Estimated by a model fitted to DFT

Compound, Functional, Remark, Interfacial cleavage energy [J m⁻²]
Si-terminated W5Si3-structured Mo5Si3(110)–Sb(0001) interface, surrogate r2SCAN+rVV10, "this method has passed no lab check, and failed one on pairs that react", 0.97